Learned estimates of DFT results for materials that may not exist (not simulated directly):

Within ML-r2SCAN+rVV10, R-3c Ga2O3(0001) on Pm-3m LuMg(110) (remark: this method failed a lab check) is found to have a work of separation (WoS) of 3.39 J m⁻². an YN(100)/BaO(100) junction was studied in ML-r2SCAN+rVV10 (remark: this method failed a lab check), where its work of separation (WoS) equals 0.69 J m⁻². Within ML-r2SCAN+rVV10, P4/nmm SmSF(001) on Pbcn FeAl3Si2(001) (remark: this method failed a lab check) is found to have a work of separation (WoS) of 1.33 J m⁻². Within ML-r2SCAN+rVV10, a CuAlSe2(110)/Mo2N(001) junction (remark: this method failed a lab check) is found to have a work of separation (WoS) of 1.57 J m⁻².